Estimates, from a fitted model

Columns: ML-estimated band gap [electron volts]; ML-estimated Debye temperature [kelvin]; ML-estimated atomic volume Ω [Å³ per atom]
K2SF6 4.6, 234, 15.61
ordered Sn0.25Si0.75Te (R3m) 0.9, 196, 28.3
CsSnBr2.55Cl0.45 1.9, 138, 38.1
DyV2HoO8 3.6, 413, 13.37
K3Nb2Ag3O8 3.1, 237, 17.23
CaMgCd0.6Zn0.4N2 2.2, 488, 13.72
Sn1.02Se0.2O1.8 2.7, 426, 13.39
SmEu2InSe5 1.7, 204, 27.4
Lu0.79Dy0.21VO4 3.7, 406, 13.05
In0.93Ga0.1As0.9P0.07 0.56, 251, 27.2
FeGa2.1Al0.9 0.32, 429, 15.55
C8H22P2OBi2Na8 2.8, 262, 12.53
Mg3.4551Zn0.0349Y0.01Sb2 0.8, 231, 25.9
SrTe18ClF15 1.8, 165, 24.1
V2Ni0.5C6Pt1.5O9 2.4, 293, 15.62
Na4Zn(GeSe3)2 2.5, 213, 24.6
Mg(YS2)2 3.3, 311, 24.2
ZnSnS2 1.9, 246, 22.3
SrDy6MnGe2O15 3.8, 406, 13.48
Y7Te6H3Se3 1.3, 242, 25.0
Zn2Ga2S5 3.2, 306, 20.0
CoK2Mn3O8 1.4, 405, 13.23
C2/c Tl2Zn3Te4 1.4, 152, 29.2
Be0.92Ba0.08O 7.3, 796, 9.07
CaMg1.82Zn0.18N2 3.1, 625, 13.37
Nd6Te5O12 2.2, 282, 17.85
EuCa2O5 2.7, 397, 13.72
C2/m NiAsSe3 0.9, 196, 21.2
LiCu3SnSe4 1.1, 240, 21.8
TeCoSb 0.26, 332, 20.6
Fe2TiI2O11 2.2, 397, 12.85
K3SmSb1.2As0.8Se8 1.6, 161, 30.6